Rough figures, taken from calculations and perturbed at random

approximate HSE06 hybrid DFT run on bixbyite Y2O3, calcium-on-yttrium substitution neighboring a silicon-on-yttrium substitution finished: binding energy (Ca_Y (q = -1) + Si_Y (q = -1) ⇌ (Ca_Y-Si_Y) (q = -2), energy cost of separating the pair) = 0.13 eV
approximate HSE06 hybrid DFT run on baddeleyite (ZrO2), aluminum-on-zirconium substitution neighboring a vacancy on the oxygen sublattice finished: binding energy (Al_Zr (q = -1) + V_O (q = 0) ⇌ (Al_Zr-V_O) (q = -1), energy cost of separating the pair) = 0.09 eV
approximate HSE06 hybrid DFT run on 4H-SiC, phosphorus-on-carbon substitution neighboring nitrogen in an interstitial position (remark: N_i can rearrange into a lower defect) finished: binding energy (Fermi level in the middle of the gap, energy cost of separating the pair) = -0.1 eV
approximate HSE06 hybrid DFT run on alpha-quartz SiO2, arsenic-on-silicon substitution neighboring a zirconium-on-silicon substitution finished: binding energy (Fermi level in the middle of the gap, energy cost of separating the pair) = 0.17 eV
approximate HSE06 hybrid DFT run on A-type La2O3, hydrogen in an interstitial position neighboring an oxygen interstitial finished: binding energy (neutral pair from neutral constituents, energy cost of separating the pair) = 2.92 eV
approximate HSE06 hybrid DFT run on monoclinic Ga2O3, lithium-on-gallium substitution neighboring a zinc-on-gallium substitution finished: binding energy (Li_Ga (q = +1) + Zn_Ga (q = -1) ⇌ (Li_Ga-Zn_Ga) (q = 0), energy cost of separating the pair) = 0.93 eV
approximate HSE06 hybrid DFT run on monoclinic HfO2 (P21/c), In on Hf's site next to S on O's site (remark: a level of In_Hf–S_O may be missing) finished: binding energy (neutral pair from neutral constituents, energy cost of separating the pair) = 1.73 eV
approximate HSE06 hybrid DFT run on zinc-blende GaP (F-43m), Te on P's site next to interstitial H finished: binding energy (Te_P (q = +1) + H_i (q = -1) ⇌ (Te_P-H_i) (q = 0), energy cost of separating the pair) = 1.03 eV
approximate HSE06 hybrid DFT run on GaN, carbon-on-gallium substitution neighboring a fluorine-on-nitrogen substitution finished: binding energy (neutral pair from neutral constituents, energy cost of separating the pair) = 1.52 eV
approximate HSE06 hybrid DFT run on wurtzite AlN (P63mc), C on N's site next to Ga on Al's site finished: binding energy (C_N (q = 0) + Ga_Al (q = 0) ⇌ (C_N-Ga_Al) (q = 0), energy cost of separating the pair) = 0.35 eV
approximate HSE06 hybrid DFT run on zincblende ZnS (F-43m), chlorine-on-sulfur substitution neighboring hydrogen in an interstitial position (remark: Cl_S–H_i(+2) is lower with its parts further apart) finished: binding energy (Cl_S (q = +1) + H_i (q = +1) ⇌ (Cl_S-H_i) (q = +2), energy cost of separating the pair) = -0.45 eV
approximate HSE06 hybrid DFT run on tetragonal HfSiO4 (I4_1/amd), vacancy on the hafnium sublattice neighboring hydrogen in an interstitial position (remark: v_Hf(-4) may not be converged) finished: binding energy (V_Hf (q = -4) + H_i (q = +1) ⇌ (V_Hf-H_i) (q = -3), energy cost of separating the pair) = 3.19 eV
approximate HSE06 hybrid DFT run on tetragonal SrTiO3 (I4/mcm), vacancy of O next to a vacancy of Ti (remark: sensitive to the host's soft mode; the perfect host can distort, which the reference lacks; v_Ti can rearrange into a lower defect) finished: binding energy (Fermi level in the middle of the gap, energy cost of separating the pair) = 1.53 eV
approximate HSE06 hybrid DFT run on cubic Sc2O3 (Ia-3), aluminum-on-scandium substitution neighboring a vacancy on the scandium sublattice (remark: the host may rearrange around Al_Sc–v_Sc(+2); the host may rearrange around v_Sc(+2); a lower state of v_Sc(+2) may be missing) finished: binding energy (Al_Sc (q = 0) + V_Sc (q = +2) ⇌ (Al_Sc-V_Sc) (q = +2), energy cost of separating the pair) = 0.31 eV
approximate HSE06 hybrid DFT run on zinc-blende GaAs (F-43m), B on Ga's site next to Si on Ga's site finished: binding energy (Fermi level at the conduction band minimum, energy cost of separating the pair) = -0.12 eV
approximate HSE06 hybrid DFT run on rutile SnO2 (P42/mnm), Ta on Sn's site next to Zn on Sn's site finished: binding energy (Ta_Sn (q = +1) + Zn_Sn (q = 0) ⇌ (Ta_Sn-Zn_Sn) (q = +1), energy cost of separating the pair) = 0.91 eV